Machine-learning estimates, not calculations

According to estimated HSE06, Cu substituting for In with Mg occupying one In site as its nearest neighbour in In0.5Ga0.5As, with In and Ga in alternate (001) planes (the real alloy is mostly random) has a binding energy (positive if they attract) (between neutral defects) of 0.08 eV.

At the ML-r2SCAN level, Be atom at an interstitial site with charge +2 in SnO (tetragonal) shows a diffusion barrier of 0.74 eV.

At the ML-predicted HSE06 level, the Li_Al-Na_Al complex in α-Al2O3 shows a binding energy of the +2 complex of 1.29 eV.

According to ML-predicted HSE06, interstitial O atoms in the -2 charge state in diamond has a migration barrier of 3.19 eV.

According to ML-r2SCAN, vacancy-mediated Lu_Mg (V_Mg partner), q = -1 in MgO (Fm-3m) (rock-salt) has a migration energy of 2.96 eV.

At the ML-HSE06 level, a B atom occupying a Ge site paired with Na at a Si site in zinc-blende SiGe (an ordered alloy) (remark: shallow levels aren't counted) shows a +1/0 ionization level above the VBM of 0.01 eV.

At the ML-HSE06 level, a nearest-neighbor pair of a N_i interstitial and an extra, interstitial Cu atom in silicon (remark: shallow levels aren't counted) shows a ε(+1/0) − E_V of 0.14 eV.

According to ML-predicted HSE06, a complex of Na replacing a Zn atom and substitutional Y on the Zn sublattice in ZnTe (F-43m) has a complex binding energy, Na_Zn(-1) + Y_Zn(+1) → Na_Zn–Y_Zn(0) of 0.33 eV.

According to ML-predicted HSE06, the In_Zn-P_Zn complex in wurtzite ZnO (P63mc) (remark: shallow levels aren't counted) has a thermodynamic +4/+2 level above the valence band of 1.27 eV.

According to ML-HSE06, the F_O-Y_Hf pair in hafnon, HfSiO4 has a E_B (neutral) of 6.56 eV.

At the estimated HSE06 level, the first-neighbour pair formed by an extra O atom between lattice sites and the In-on-C substitution in 4H-SiC (remark: shallow levels aren't counted) shows a transition level below conduction band (0/-1) of 1.18 eV.

According to ML-predicted HSE06, a complex of In on the Zr site and S in place of one O atom in monoclinic ZrO2 has a binding energy of the complex formed via In_Zr(-1) + S_O(+4) → In_Zr–S_O(+3) of 1.55 eV.